ML-r²SCAN+rVV10 and r²SCAN predicts that CuH10N10P2O2I (space group C2, no. 5) has a highest longitudinal piezoelectric constant e of 0.2 C/m2.
ML-r²SCAN+U and HSE06 gives MgMnIrO6 (space group P312, no. 149) a highest longitudinal piezoelectric constant e of 0.2 C/m2.
ML-r²SCAN+rVV10 and r²SCAN gives BaSrZnP2 (space group Cmc21, no. 36) a highest longitudinal piezoelectric constant e of 1.3 C/m2.
ML-r²SCAN+rVV10 and r²SCAN gives LiTlHSbO3 (space group C2, no. 5) a highest longitudinal piezoelectric constant e of 0.2 C/m2.
ML-r²SCAN+rVV10 and r²SCAN predicts that GeTeS (space group P1, no. 1) has a highest longitudinal piezoelectric constant e of 0.6 C/m2.
ML-r²SCAN+U and HSE06 predicts that SrMnWO6 (space group P312, no. 149) has a highest longitudinal piezoelectric constant e of 0.2 C/m2.
ML-r²SCAN+rVV10 and r²SCAN predicts that BiInS3 (space group R3m, no. 160) has a highest longitudinal piezoelectric constant e of 2.5 C/m2.
ML-r²SCAN+rVV10 and r²SCAN gives zinc tin antimonide (space group I-42d, no. 122) a highest longitudinal piezoelectric constant e of 0.1 C/m2.
ML-r2SCAN predicts that Mn2Cu2TiS4 (space group I-42m) has a highest longitudinal piezoelectric constant e of 0.2 C/m2.
ML-r2SCAN gives Ba3Ca9Al4O16F4 (space group P422, no. 89) a highest longitudinal piezoelectric constant e of 0.0 C/m2.
ML-r2SCAN predicts that K2CdSiSe2S2 (space group P1, no. 1) has a highest longitudinal piezoelectric constant e of 0.3 C/m2.
ML-r²SCAN+rVV10 and r²SCAN gives MgLa2S4 (space group I-42d, no. 122) a highest longitudinal piezoelectric constant e of 0.5 C/m2.
ML-r²SCAN+rVV10 and r²SCAN gives MoH10C10Si2O2Cl (space group C2, no. 5) a highest longitudinal piezoelectric constant e of 0.1 C/m2.
ML-r²SCAN+U and HSE06 predicts that PrFe3(BO3)4 (space group R32, no. 155) has a highest longitudinal piezoelectric constant e of 1.0 C/m2.
ML-r²SCAN+U and HSE06 predicts that BaFe2O(ScO3)2 (space group R32) has a highest longitudinal piezoelectric constant e of 0.3 C/m2.
ML-r²SCAN+U and HSE06 predicts that K2SrO(P2O7) (space group P4bm, no. 100) has a highest longitudinal piezoelectric constant e of 0.3 C/m2.
ML-r²SCAN+rVV10 and r²SCAN gives strontium chloride (space group P-62m, no. 189) a highest longitudinal piezoelectric constant e of 0.5 C/m2.
ML-r2SCAN gives Pr3Si2O7Br3 (space group P21, no. 4) a highest longitudinal piezoelectric constant e of 0.5 C/m2.
ML-r2SCAN gives SrGeOs3O9 (space group P-6c2, no. 188) a highest longitudinal piezoelectric constant e of 0.2 C/m2.
ML-r2SCAN predicts that MgSc2SnO6 (space group R3) has a highest longitudinal piezoelectric constant e of 0.4 C/m2.
ML-r²SCAN+rVV10 and r²SCAN gives MgSbBS4 (space group P21, no. 4) a highest longitudinal piezoelectric constant e of 0.3 C/m2.
ML-r²SCAN+U and HSE06 gives MgMo2O6 (space group Pmn21, no. 31) a highest longitudinal piezoelectric constant e of 3.1 C/m2.
ML-r²SCAN and PBEsol+U predicts that LiCrTe2 (space group R3m, no. 160) has a highest longitudinal piezoelectric constant e of 0.3 C/m2.
ML-r²SCAN+rVV10 and r²SCAN gives MgAl4As4S (space group P1, no. 1) a highest longitudinal piezoelectric constant e of 0.1 C/m2.
ML-r2SCAN gives Pr3Ge2O7Cl3 (space group P21, no. 4) a highest longitudinal piezoelectric constant e of 0.6 C/m2.
ML-r2SCAN gives CaSrMgWO6 (space group F-43m, no. 216) a highest longitudinal piezoelectric constant e of 0.7 C/m2.
ML-r2SCAN predicts that GeTa2O6 (space group Cc) has a highest longitudinal piezoelectric constant e of 1.2 C/m2.
ML-r²SCAN+rVV10 and r²SCAN gives MgCdZn2Se4 (space group I-42m, no. 121) a highest longitudinal piezoelectric constant e of 0.2 C/m2.
ML-r2SCAN predicts that Cs2I2 (space group P-62m, no. 189) has a highest longitudinal piezoelectric constant e of 0.1 C/m2.
ML-r2SCAN gives SrGeSi3O9 (space group P-6c2, no. 188) a highest longitudinal piezoelectric constant e of 0.1 C/m2.
ML-r²SCAN+rVV10 and r²SCAN predicts that Ga6Bi5B9S30 (space group P1) has a highest longitudinal piezoelectric constant e of 0.5 C/m2.
ML-r2SCAN predicts that La4O4S3 (space group Amm2) has a highest longitudinal piezoelectric constant e of 0.4 C/m2.